Q: What does ML-r²SCAN give for the (100) surface of PtAgSb (space group F-43m)?
A: The workfunction is 4.60 eV.

Task: estimate the ML-r²SCAN result for K5In3F14 (space group P4/mnc).
Answer: hole effective mass 12.2 m_e

Q: What does ML-r2SCAN+rVV10 give for amorphous Ge25Sn8Te30Se37 (remark: a learned potential made the glass)?
A: The tensile modulus is 20.2 GPa.

Q: What does ML-r2SCAN+D3 give for amorphous arsenic-tellurium-selenium (26 at.% As, 9 at.% Te and 65 at.% Se) (remark: a learned potential made the glass)?
A: The E_form is 0.01 eV/atom.

Task: estimate the ML-r²SCAN result for crystalline Zr3WC4 on amorphous ZrO2 with 4.5 O/nm² between them (remark: a learned potential made the glass).
Answer: work per unit area to separate the interface without relaxation 3.75 J/m2

Task: estimate the ML-HSE06 result for a neodymium substitutional on silver in orthorhombic BaScAgTe3 (space group Cmcm) (remark: further charges may be stable; 4f levels left out).
Answer: charge-state transition level (1+/0) referenced to the VBM 1.03 eV

Q: What does ML-r2SCAN+rVV10 give for potassium magnesium hydride (100) on 6H silicon carbide (10-10) (remark: this method failed a lab check)?
A: The work of separation is 1.83 J/m2.

Q: What does ML-r2SCAN with HSE06's shift give for amorphous Hf59Lu41 oxynitride with 50% N (remark: a learned potential made the glass; this method failed a lab check)?
A: The estimated Tauc gap is 3.24 eV.

Q: What does ML-r2SCAN with HSE06 band edges give for a vacancy on the nitrogen sublattice in tetragonal MgTiN2 (space group I-42d) (remark: further charges may be stable)?
A: The charge-state transition level (1+/0) referenced to the VBM is 2.69 eV.

Q: What does ML-r2SCAN+rVV10 with HSE06 band edges give for a bismuth substitutional on sulfur in monoclinic NaGeS2 (space group P2/m) (remark: further charges may be stable)?
A: The charge-state transition level (0/1-) referenced to the VBM is 1.38 eV.

Q: What does ML-r²SCAN give for the (0 0 1) surface of monoclinic LaZn3As3 (space group Cm)?
A: The specific surface energy is 0.44 J/m2.

Q: What does ML-r²SCAN give for orthorhombic NaMg2F5 (space group Cmcm)?
A: The hole effective mass is 6.8 m_e.

Q: What does ML-r²SCAN give for orthorhombic PIn2 (space group Imma) (remark: without LO-TO splitting)?
A: The highest optical phonon frequency at Γ is 271 1/cm.

Q: What does ML-r2SCAN+rVV10 with HSE06 band edges give for the silver(111)–spinel-type magnesium aluminate (001) interface?
A: The n-type SBH is 3.26 eV.

Q: What does ML-r2SCAN+rVV10 give for tetragonal Ba8As5At (space group I-4)?
A: The me* is 0.61 m_e.

Task: estimate the ML-RPBE result for the (1 0 0) surface of tetragonal Ni3Ge19Cu2Si12 (space group P-42m).
Answer: carbon adsorption energy calculated with the RPBE functional 2.89 eV